Estimates, from a fitted model

Columns: ML-estimated static permittivity; ML-estimated energy gap [eV]; ML-estimated highest optical phonon frequency [cm⁻¹]; ML-estimated Debye temperature θ_D [K]
K2La2Zr3O10 | 30.7, 4.88, 770, 480
Mg0.9Cd0.1O | 11.7, 5.84, 600, 774
K2Ca2Ge2O7 | 8.7, 4.93, 800, 396
Ge3Sn2(ZnO3)5 | 12.8, 4.04, 770, 461
Ba2DyNbCe0.0126Pr0.0054O6.04 | 41.0, 3.76, 810, 430
CoBr | 7.4, 2.18, 250, 168
Er2ZrN2O2 | 28.9, 2.67, 710, 428
CeTiNb0.75Ta0.25O6 | 39.0, 2.38, 850, 436
K2Hg3As3O10 | 10.0, 3.21, 850, 223
LiSnPrO4 [I-4] | 16.8, 4.41, 680, 443
PbZn2O4 | 13.9, 2.12, 620, 340
monoclinic Zn2W3O8 [C2/c, no. 15] | 12.8, 1.78, 830, 409
Nd2MgSnO6 | 17.7, 4.78, 670, 468
Al0.1Fe0.9Cl3 | 6.2, 2.27, 440, 205
Ba2NdNbS6 | 36.9, 1.53, 420, 255
Ca2ErNbO6 | 27.0, 3.97, 770, 495
Co4Ta2Te9 | 22.5, 0.26, 240, 180
ZnPdRhF9 | 6.1, 1.77, 630, 277
SrS(FeO3)2 | 10.0, 3.02, 1200, 388
CaLiC3N3O3 | 7.1, 5.02, 1900, 433
Rb3N | 8.3, 1.06, 280, 103
Ca4BiB3O10 | 14.7, 3.93, 1300, 434
BaNb2Bi2O9 | 180, 3.39, 850, 349
Ba3Yb2FeH2O6 | 18.2, 1.46, 1200, 284